Machine-learning estimates, not calculations

4H-SiC, vacancy–Fe complex (V$_\text{C}$–Fe$_\text{i}$) by surrogate HSE → association energy (V$_\text{C}$ (q = +1) + Fe$_\text{i}$ (q = +1) -> (V$_\text{C}$–Fe$_\text{i}$) (q = +2), > 0 is attractive) 1.65 eV
tetragonal rutile SnO$_2$, C–Mg complex (C$_\text{O}$–Mg$_\text{Sn}$) by ML-estimated HSE → association energy (C$_\text{O}$ (q = +4) + Mg$_\text{Sn}$ (q = -2) -> (C$_\text{O}$–Mg$_\text{Sn}$) (q = +2), > 0 is attractive) 4.53 eV
Ge, O–Ni complex (O$_\text{Ge}$–Ni$_\text{i}$) by surrogate HSE (remark: shallow levels aren't counted) → charge-state transition level (+/2+) under the CBM 0.71 eV
zircon (ZrSiO$_4$), Sb–Y complex (Sb$_\text{Si}$–Y$_\text{Zr}$) by estimated HSE (remark: shallow levels aren't counted) → charge-state transition level (0/+) referenced to the VBM 0.03 eV
θ-Al2O3 [C2/m], vacancy of O next to interstitial Be by surrogate HSE (remark: shallow levels aren't counted) → charge-state transition level (2+/4+) referenced to the VBM 2.1 eV
HfO2 [Pca21], S on O's site next to interstitial Ni by ML-estimated HSE → association energy (S$_\text{O}$ (q = 0) + Ni$_\text{i}$ (q = 0) -> (S$_\text{O}$–Ni$_\text{i}$) (q = 0), > 0 is attractive) 0.62 eV
garnet Y$_3$Al$_5$O$_{12}$, C$_\text{i}$ migration, neutral by estimated r²SCAN → migration barrier 1.43 eV
wurtzite AlN [P63mc], Si on Al's site next to Zn on Al's site by ML-predicted HSE (remark: shallow levels aren't counted) → charge-state transition level (0/+) referenced to the VBM 0.41 eV